Q: What does ML-r²SCAN give for tetragonal O6PtTeZn (210) in P42nm (from the bulk band edges)?
A: The ionization potential (IP) is 7.1 eV.

Q: What does ML-r²SCAN give for tetragonal As9Fe11Mn10 in P42mc?
A: The room-temperature resistivity is 88 uOhm cm.